Surrogate-model predictions

Calculations on Li$_2$O(110) covered by Au(111) with ML-predicted r²SCAN+rVV10 (remark: this method failed a lab check: a work of adhesion's change between two substrates) yield a W$_{sep}$ of 0.91 J/m^2. With ML-predicted r²SCAN+rVV10, we obtain for baddeleyite-structured HfO$_2$(111) covered by Ir(001) (remark: this method failed a lab check: a work of adhesion's change between two substrates) a W$_{sep}$ of 1.55 J/m^2. With ML-predicted r²SCAN+rVV10, we obtain for Ce(001) on Li2CO3(001) (zabuyelite structure) (remark: this method failed a lab check: a work of adhesion's change between two substrates) a W$_{sep}$ of 0.47 J/m^2. With ML-predicted r²SCAN+rVV10, we obtain for CdF$_2$(110) covered by Al$_3$Sc(111) (remark: this method failed a lab check: a work of adhesion's change between two substrates) a W$_{sep}$ of 1.54 J/m^2. With ML-predicted r²SCAN+rVV10, we obtain for orthorhombic SrCaSi(100)/tetragonal Zr$_3$GeO$_8$(103) a W$_{sep}$ of 2.23 J/m^2. With ML-predicted r²SCAN+rVV10, we obtain for Pm-3m HoRh(100) on Fm-3m PbS(100) (remark: this method failed a lab check: work of separation) a W$_{sep}$ of 2.33 J/m^2. Calculations on trigonal Sb$_2$Te(0001)/hexagonal ZnS(0001)A with ML-predicted r²SCAN+rVV10 (remark: this method failed a lab check: work of separation) yield a W$_{sep}$ of 0.44 J/m^2. Calculations on Immm V3B4(112) on Pbcn Mo2C(101) with ML-predicted r²SCAN+rVV10 yield a W$_{sep}$ of 4.5 J/m^2. Calculations on Fm-3m TiC(100) on P4/nmm Ba2OTe(001) with ML-predicted r²SCAN+rVV10 (remark: this method failed a lab check: work of separation) yield a W$_{sep}$ of 0.51 J/m^2. With ML-predicted r²SCAN+rVV10, we obtain for hexagonal PtSn(10$\bar{1}$0)/full-Heusler Co$_2$MnGe(110) a W$_{sep}$ of 2.57 J/m^2. Calculations on orthorhombic Nb$_2$C(011)/rhombohedral Pt$_2$Te$_3$(0001) with ML-predicted r²SCAN+rVV10 yield a W$_{sep}$ of 1.43 J/m^2. With ML-predicted r²SCAN+rVV10, we obtain for P63/mmc Ti3Al(10-10) on P-3m1 CaZn2As2(0001) (remark: this method failed a lab check: work of separation) a W$_{sep}$ of 2.47 J/m^2. Calculations on P63/mmc Ti3Al(0001) on Pm-3m Ni3Si(111) with ML-predicted r²SCAN+rVV10 yield a W$_{sep}$ of 4.68 J/m^2. With ML-predicted r²SCAN+rVV10, we obtain for full-Heusler Co$_2$FeAl(110)/tetragonal SrAu$_2$O$_4$(110) (remark: this method failed a lab check: work of separation) a W$_{sep}$ of 3.52 J/m^2. Calculations on cubic AlAs(110)/orthorhombic Nd$_2$S$_3$(101) with ML-predicted r²SCAN+rVV10 yield a W$_{sep}$ of 0.62 J/m^2. With ML-predicted r²SCAN+rVV10, we obtain for rhombohedral KDyS$_2$(0001)/tetragonal Ba$_2$SnO$_4$(001) a W$_{sep}$ of 0.42 J/m^2. With ML-predicted r²SCAN+rVV10, we obtain for Si-terminated RuSi(111) covered by Co(0001) (remark: this method has passed no lab check, and failed one on pairs that react) a W$_{sep}$ of 3.77 J/m^2. Calculations on cubic CsAu(110)/cubic BeS(110) with ML-predicted r²SCAN+rVV10 yield a W$_{sep}$ of 0.49 J/m^2. Calculations on face-centered cubic Ac(111)/CuAu-type NbIr(110) with ML-predicted r²SCAN+rVV10 yield a W$_{sep}$ of 2.98 J/m^2. With ML-predicted r²SCAN+rVV10, we obtain for P42/mnm MoO2(001) on P63/mmc VP(10-10) a W$_{sep}$ of 1.23 J/m^2. Calculations on B2 NdCd(111)/body-centered cubic W(111) with ML-predicted r²SCAN+rVV10 yield a W$_{sep}$ of 3.37 J/m^2. With ML-predicted r²SCAN+rVV10, we obtain for Mn5Si3-type Ti$_5$Si$_3$(10$\bar{1}$0)/monoclinic Cu$_2$SiS$_3$(010) (remark: this method failed a lab check: work of separation) a W$_{sep}$ of 2.97 J/m^2. Calculations on Fm-3m Li2Se(111) on F-43m AlSb(111)B with ML-predicted r²SCAN+rVV10 yield a W$_{sep}$ of 0.63 J/m^2. With ML-predicted r²SCAN+rVV10, we obtain for WO$_3$(001) covered by V(110) (remark: this method failed a lab check: a work of adhesion's change between two substrates) a W$_{sep}$ of 3.12 J/m^2.